Machine-learning estimates, not calculations

ML-estimated HSE06 predicts that a H interstitial adjacent to an As substitutional on O in monoclinic HfO$_2$ in P2$_1$/c has a binding energy (positive if they attract) (As_O(-1) + H_i(+1) → As_O–H_i(0)) of 0.95 eV.